Machine-learning estimates, not calculations

rock-salt magnesium oxide, interstitial arsenic (Asᵢ) diffusion, charge state +5 by ML-HSE06 → migration barrier 2.92 eV
bulk 2H-molybdenum disulfide, interstitial platinum (Ptᵢ) diffusion, charge state +2 by surrogate r2SCAN → migration barrier 1.19 eV
tetragonal zirconia, Vac_O-mediated As_O diffusion, charge state +1 by ML-r2SCAN → migration barrier 2.23 eV
rutile titanium dioxide, interstitial antimony (Sbᵢ) diffusion, charge state -1 by ML-estimated r2SCAN → migration barrier 1.17 eV
ordered ferroelectric Hf₀.₅Zr₀.₅O₂, interstitial nitrogen (Nᵢ) diffusion, charge state +5 by ML-r2SCAN → migration barrier 1.09 eV
zinc-blende ZnSe, interstitial zirconium (Zrᵢ) diffusion, charge state 0 by ML-estimated r2SCAN → migration barrier 1.25 eV
cuprite cuprous oxide, interstitial ruthenium (Ruᵢ) diffusion, charge state +4 by ML-estimated HSE06 → migration barrier 1.25 eV
zinc-blende gallium antimonide, interstitial sulfur (Sᵢ) diffusion, charge state -2 by surrogate r2SCAN → migration barrier 1.18 eV